Estimates from a network trained on simulations for possibly hypothetical materials:

ML-r²SCAN run on barium nitridoborate (P212121) finished: electron effective mass = 1.2 m_e
ML-r2SCAN+U run on CoSeO4·H2O (C2/c) finished: electron effective mass = 0.6 m_e